Machine-learning estimates, not calculations

## HfO2 (Pca21), aluminum at a hafnium site next to an extra, interstitial lithium atom
estimated HSE06 results
energy released by the reaction Al_Hf(-1) + Li_i(0) → Al_Hf–Li_i(-1): 0.73 eV